Surrogate-model predictions for real and hypothetical materials (not first-principles results).

Ba₃(BO₃)Sb (space group P6₃/mmc), W-for-Sb substitution (W_Sb) by ML-r2SCAN with HSE06 band edges (remark: further charges may be stable) -> ε(+/0) − E_v 0.96 eV